The numbers that follow are not calculations or measurements: all are machine-learned estimates of what the specified method would give. Some random noise has been added.

For a complex of B in an interstitial position and an O interstitial in cubic Sc2O3 (Ia-3), the E_bind (isolated defects minus complex) for neutral pair from neutral constituents expected from ML-HSE06 hybrid DFT is 5.7 eV.
System: a Fe atom occupying a B lattice site adjacent to a Cu atom occupying a B lattice site in cubic BAs; functional: ML-HSE06 hybrid DFT; binding energy of the complex (positive if bound) for neutral defects: 0.48 eV.
Note that the ML-HSE06 hybrid DFT association energy (positive means attraction) for neutral defects for the (In_{Ge}–In_{Ge}) defect complex in rutile GeO2 is 0.03 eV.
ML-HSE06 hybrid DFT | a H atom occupying an O lattice site next to a Na interstitial defect in ceria (cerium(IV) oxide) (#225) | pairing energy (neutral defects, > 0 is attractive) | about 1.9 eV
The ML-HSE06 hybrid DFT data give the pair binding energy for neutral defects (positive means attraction) for P on Ca's site next to Sn on Ca's site in CaF2 (Fm-3m) as about 1.71 eV.
Going by ML-HSE06 hybrid DFT, the pairing energy (neutral defects, > 0 is attractive) for interstitial F next to interstitial Zn in cubic Sc2O3 (Ia-3) should be 4.6 eV.
Within the ML-HSE06 hybrid DFT approximation, the binding energy (positive if they attract) (between neutral defects) for vanadium substituting for strontium adjacent to antimony substituting for titanium in tetragonal STO (No. 140) takes the value 0.3 eV.
As for O on F's site next to interstitial Pt in CaF2 (Fm-3m), the binding energy for neutral defects (> 0 is attractive) with ML-HSE06 hybrid DFT comes out at about 6.89 eV.
With exchange and correlation described by ML-HSE06 hybrid DFT, the association energy for neutral defects (> 0 is attractive) for La on Mg's site next to P on O's site in MgO (Fm-3m) is 4.7 eV.
The short answer is that the ML-HSE06 hybrid DFT pairing energy (positive = bound) for neutral defects for a pair made of a Cr interstitial and Sb at the O position in rutile titania (No. 136) is 1.1 eV.
Note on Cl on C's site next to Y on Si's site in 4H-SiC (P63mc): binding energy (positive if they attract) (between neutral defects) with ML-HSE06 hybrid DFT is 3.63 eV.
For the platinum-nickel pair (Pt_Si–Ni_Si) in 4H-SiC, the Eb (energy released on pairing) for neutral pair from neutral constituents expected from ML-HSE06 hybrid DFT is about 1.6 eV.
For the Fe adatom next to substitutional Sr on the Mo site in MoSe₂ monolayer, the neutral complex binding energy expected from ML-HSE06 hybrid DFT is 1.9 eV.
